Estimates, from a fitted model

Columns: ML-estimated volume per atom [Å³]; ML-estimated total thermal conductivity [W/(m K)]
Li4SnS4 = 19.91, 2.75
Mn2Fe5Si4 = 11.76, 9.8
Tb3TmFeSn3Ge7 = 20.7, 11.2
SmSc₀.₉₅B₀.₀₅O₃ (Pnma) = 12.59, 2.76
Ca₃In₂Ge₃O₁₂ = 12.41, 5.1
Cs₂Sb₃ (Fmmm) = 45.7, 0.76
BaCrB₀.₉₅Sb₀.₀₅O₄ = 12.71, 2.78
TmCuMo₂O₈ = 13.26, 2.00